Formula  Symmetry  Theory  Pressure coefficient of the band gap dE_g/dP [meV/GPa]
triclinic LiMg30Zn8HO39  P-1  ML-DFT (r2SCAN)  42
tetragonal Ca4Sb2S  I-42d  ML-r²SCAN+rVV10  -33
monoclinic TlGa2LaO6  C2/c  ML-DFT (r2SCAN)  31
triclinic Y6SnSe10S3  P-1  ML-r²SCAN+rVV10  -46
monoclinic NaLa3GeSe3S4  P21  ML-r²SCAN+rVV10  -36
Ba3LiTaNb2O11  R-3  ML-DFT (r2SCAN)  10
orthorhombic CrPbF5  Immm  ML-r²SCAN+U  -1
monoclinic Fe2VO(PO4)2  Cc  ML-r²SCAN+U  -15
Zn4In4SnO12  P-1  ML-DFT (r2SCAN)  25
monoclinic InCu3S2  C2/m  ML-DFT (r2SCAN)  3
monoclinic SrCe3Ti4Al3V12O36  Cm  ML-r²SCAN+U  -9
BaSrTi2N4  P4mm  ML-DFT (r2SCAN)  -11
tetragonal Ba12Lu5Bi9O42  I4/m  ML-DFT (r2SCAN)  41
orthorhombic LaIn3Se2S4  Imm2  ML-DFT (r2SCAN)  35
rhombohedral Ca2Pd3O8  R-3m  ML-DFT (r2SCAN)  5
monoclinic Cs2Li3GaS2O2  C2/c  ML-DFT (r2SCAN)  132
monoclinic Tl3VCl6  C2/c  ML-r²SCAN+U+rVV10  -57
monoclinic Cs2Ca3Br8  C2/m  ML-r²SCAN+rVV10  100
Ba3NiNb2O9  P1  ML-r²SCAN+U  -20
cubic NaSrIrH6  F-43m  ML-DFT (r2SCAN)  20
Be2Al2Cu10P4O25  C2  ML-r²SCAN+U  -1
monoclinic BiMgVTe5  P21/c  ML-DFT (r2SCAN)  -56
SrAlGaS4  P21/m  ML-DFT (r2SCAN)  -17
FeGaAl2  R3  ML-DFT (r2SCAN)  1